At the ML-r2SCAN+rVV10 with HSE06 band edges level, cubic SrZrO3(110) on ScAlN2(010) [wurtzite (10-10)] shows a VBO (SrZrO3 relative to ScAlN2) of -1.85 eV. At the ML-r2SCAN+rVV10 with HSE06 band edges level, the V(100)/single-layer Sb2Te3 contact (remark: this method failed a lab check) shows an n-SBH of -0.05 eV. According to ML-r2SCAN, the (01-12) face of trigonal KAgIn2O4 in P-3m1, No. 164 has a surface energy of 0.67 J/m². According to ML-r2SCAN, Sr4TeS3 in Pm-3m has an average LTC at 300 K excluding isotope scattering, from r2SCAN Boltzmann transport calculations of 5.4 W/(m·K). At the ML-r2SCAN level, monoclinic Eu3(BO3)2 in C2/c, No. 15 shows a formation energy of -3.05 eV atom⁻¹. According to ML-r2SCAN+rVV10, a film of Cu3Au(111) on TiO2(001) (anatase structure) (remark: this method failed a lab check) has an ideal work of separation of 0.95 J/m². According to ML-r2SCAN+rVV10, Ta9S5 in P4/nmm has a shear modulus of 60 GPa. According to ML-HSE06+SOC, the interface of Ge0.96875Si0.03125 with Ge0.0625Si0.9375, pseudomorphic on ZnS0.125Se0.875(001) (remark: this method failed a lab check) has a VBO (Si0.03125Ge0.96875 relative to Si0.9375Ge0.0625) of 0.64 eV. According to ML-r2SCAN+rVV10, the (001) surface of Ru3GaAs2 in P212121 has a work function φ of 4.73 eV. According to ML-r2SCAN+rVV10, a film of Tl(0001) on HfO2(001) (tetragonal zirconia structure) (remark: this method failed a lab check) has an ideal work of separation of 0.43 J/m². According to ML-r2SCAN, V-doped Ni at 650 K has a GB segregation free energy of -0.19 eV. At the ML-r2SCAN+rVV10 with HSE06 band edges level, the TmTl(110)/Lu2Sn2O7(110) interface (remark: this method failed a lab check; 4f levels left out) shows an n-SBH of 0.60 eV. At the ML-r2SCAN+rVV10 level, the Si3Ge(112) [diamond structure (110)]/InPO4(011) interface (remark: this method failed a lab check) shows an ideal work of separation of 1.73 J/m². At the ML-r2SCAN level, the W2B/Ge(111) interface shows an interfacial energy γ of 1.92 J/m². According to ML-r2SCAN with HSE06 band edges, O-site N (N_O) in tetragonal SrWO4 in I4_1/a, No. 88 (remark: further charges may be stable) has a (0/-) acceptor level above the valence band of 2.54 eV. At the ML-HSE06+SOC level, the interface of In0.1875Al0.75Ga0.0625As with Mg0.8125Cd0.1875S, pseudomorphic on GaAs(001) (remark: this method failed a lab check) shows a VBO (In0.1875Al0.75Ga0.0625As relative to Cd0.1875Mg0.8125S) of 2.09 eV. According to ML-r2SCAN, CaIn on a-Al2O3 (remark: a learned potential made the glass) has an unrelaxed interfacial separation energy per unit area of 2.23 J/m². According to ML-r2SCAN+rVV10, a-Ga27Ge8Te65 (remark: a learned potential made the glass) has a Young's modulus of 25.6 GPa. According to ML-r2SCAN, monoclinic LuBiGeO5 in C2/c, No. 15 has a CBM effective mass of 1.05 m0. At the ML-r2SCAN with HSE06's shift level, a-Ge7Sb11Se82 (remark: a learned potential made the glass; this method failed a lab check) shows an estimated band gap energy by the Tauc method of 1.42 eV. According to ML-r2SCAN with HSE06 band edges, Rb-site Ba (Ba_Rb) in orthorhombic RbCu2VS4 in Ama2, No. 40 (remark: further charges may be stable) has a (+/0) donor level above the valence band of 1.49 eV. According to ML-r2SCAN with HSE06 band edges, the ZrNi/Ge(100) interface (remark: this method failed a lab check) has an n-SBH of 0.41 eV. At the ML-r2SCAN level, Rh5S5I3Br2 in P3 shows a formation energy of -0.56 eV atom⁻¹. At the ML-HSE06 level, rhombohedral Ca3Gd4O9 in R3, No. 146 shows an ion-clamped dielectric constant of 3.59.